## Ag₄Pt₂Ru₃ (space group C2/m)
ML-r2SCAN results
real part of the dielectric constant at a wavelength of 633 nm: -15.2

## Sr₄CoNbS₈ (space group Cmmm)
ML-r2SCAN+U results
energy offset of the next same-spin conduction band: 0.18 eV

## Tl₂Al₂Te₃ (space group C2/m)
ML-r2SCAN results
electronic band gap at the r2SCAN level without SOC: 0.84 eV

## Ti4Te3 (space group Cccm)
ML-r2SCAN+rVV10 results
magnetic moment: 0.000 μ_B/atom

## CuAl₂(101)/Ca₃PN(100), fit 3
ML-r2SCAN+rVV10 results
minimum atom–atom distance between film and substrate: 1.77 Å

## Cs₇MgNi₂Cl₁₃ (space group P6₃/mmc)
ML-r2SCAN+rVV10 results
vibrational Helmholtz free energy at 50 K: 21.8 meV per atom

## BaPtO₃ (space group Pbca)
ML-r2SCAN results
ρ: 8.22 g/cm3

## WCoPdSn (space group F4̄3m)
ML-r2SCAN results
electrical resistivity times electron MFP: 18.2 ×10⁻¹⁶ Ω m²

## TeS2 (space group P21)
ML-r2SCAN+rVV10 and r2SCAN results
average ħω_LO: 23.0 meV

## Ca₉Mg₃Cu₃PtAu (space group Pm3̄m)
ML-r2SCAN results
Poisson's ratio: 0.317

## Y4Al8CrCo7B4 (space group P4/mmm)
ML-r2SCAN results
reflectivity at 450 nm: 44.2 %

## KMo₂SbO₈ (space group P1̄), neutral molybdenum-site vacancy (V_{Mo}), Mo-rich
ML-r2SCAN results
unrelaxed E_form: 18.6 eV

## Sr4Ca4CuSn12 (space group Pmm2)
ML-r2SCAN results
absorptive part of the interband relative permittivity at 2 eV: 13.8

## La(SeO₄)Cl (space group C2/m)
ML-r2SCAN results
mean sound speed: 2.27 km/s

## ClCuFeO₄ (space group C2/m)
ML-r2SCAN+U results
estimated derivative of the band gap with respect to ln V: -0.45 eV

## Ca₄Mg₄Ag₃Au (space group C2/m)
ML-r2SCAN results
unscreened Drude plasma frequency ħω_p: 4.62 eV

## Li3Eu3W2O12 (space group Ia-3d)
ML-r2SCAN results
largest atom-resolved magnetic moment: 6.2 μ_B

## GeNbO₄ (space group I4̄)
ML-r2SCAN+U results
electron effective mass along the c axis: 3.6 m_e

## Ba3In2Al2Ge4 (space group P-3m1)
ML-r2SCAN results
unscreened Drude plasma frequency ħω_p: 2.51 eV

## Nb₅MoN₆ (space group C2/m)
ML-r2SCAN results
lowest plasmon energy: 13.9 eV

## MgNb₃In₆Co₃Ni₆ (space group P4/mmm)
ML-r2SCAN results
elastic modulus c13: 109 GPa

## CdInPSe (space group R3m)
ML-HSE06 results
index of refraction (n): 2.76

## Mg₂RhSi₃ (space group R3̄m)
ML-r2SCAN results
ε″(633 nm): 21.2

## V₄Ir₅Ru (space group P4/mmm)
ML-r2SCAN results
ρ: 15.6 g/cm3